# Machine-learning estimates for possibly hypothetical materials (not simulated directly)

1. Ba3H6O3Sc2 [R-3c, #167]: ML-HSE06 estimated band gap 3.8 eV
2. Cl8H6Se8Zr4 [P21, #4]: ML-HSE06 estimated band gap 1.9 eV
3. Be4O7RaSn [F-43m, #216]: ML-HSE06 estimated band gap 5.6 eV
4. AsN3Si [P21, #4]: ML-HSE06 estimated band gap 4.6 eV